amorphous B-Al-Ti-Si-O (cation ratio B:Al:Ti:Si = 80:8:7:5) was studied in ML-r²SCAN (remark: a learned potential made the glass), where its dielectric constant κ (static) equals 4.22.
the InAlN (18.75% In)/AlGaN (18.75% Al) interface, strained to GaN (0001) was studied in ML-HSE06 with spin–orbit coupling (remark: this method failed a lab check), where its valence band offset ΔEv (positive if lower in Al0.1875Ga0.8125N) equals -0.17 eV.